# Values estimated by a neural network for possibly hypothetical materials

Formula  Functional  Remark  Result
InAs/In₀.₅Ga₀.₅As₀.₃₁₂₅Sb₀.₆₈₇₅ on a (001) InP substrate  ML-HSE06+SOC  this method failed a lab check  conduction band offset Ec(In₀.₅Ga₀.₅As₀.₃₁₂₅Sb₀.₆₈₇₅) − Ec(InAs) 0.60 eV
ZnTe/CdTe on a (001) CdS₀.₁₈₇₅Te₀.₈₁₂₅ substrate  ML-HSE06+SOC  this method failed a lab check  conduction band offset Ec(CdTe) − Ec(ZnTe) -0.45 eV
InAlAs (In content 50%)/In₀.₁₈₇₅Al₀.₈₁₂₅As₀.₁₂₅Sb₀.₈₇₅ on a (001) InAs₀.₄₃₇₅Sb₀.₅₆₂₅ substrate  ML-HSE06+SOC  this method failed a lab check  conduction band offset Ec(In₀.₁₈₇₅Al₀.₈₁₂₅As₀.₁₂₅Sb₀.₈₇₅) − Ec(In₀.₅Al₀.₅As) 0.92 eV
AlGaP (Al content 50%)/AlGaP (Al content 56.25%) on a (001) InP substrate  ML-HSE06+SOC  this method failed a lab check  conduction band offset Ec(Al₀.₅₆₂₅Ga₀.₄₃₇₅P) − Ec(Al₀.₅Ga₀.₅P) 0.00 eV